ML estimates (not calculations).

- monoclinic ZrCs2F7 (C2/c): ML-DFT-HSE06 high-frequency dielectric constant 2.43
- a-Mg0.48Si0.47Ta0.05O1.55: an ML model of a learned potential density 2.99 g/cc
- amorphous As40Ge23Se37: ML-r²SCAN+rVV10 (remark: a learned potential made the glass) density 4.57 g/cc
- W solute in Pt at 750 K: ML-DFT-r2SCAN GB segregation free energy -0.02 eV
- orthorhombic Gd2NCl3 (Pbcn): ML-DD-r²SCANH with spin-orbit coupling estimated VBM–CBM gap 5.62 eV
- interface of Ga0.375In0.625As with In0.625Al0.125Ga0.25As, strained to InP (001): ML-HSE06 with spin–orbit coupling (remark: this method failed a lab check) valence band lineup (first layer measured from the second layer) 0.07 eV
- BiNb/amorphous Al2O3 interface: ML-DFT-r2SCAN (remark: a learned potential made the glass; this method failed a lab check) eWF 4.42 eV
- orthorhombic Cd3Sc7N2 (Cmmm), (010) surface: ML-RPBE nitrogen adsorption energy calculated with the RPBE functional -1.60 eV